# Neural-network predictions for known or invented materials (not simulated directly)

glassy InGaZnOx (In:Ga:Zn = 45:28:27); ML-r²SCAN (remark: a learned potential made the glass); static dielectric constant: 14.2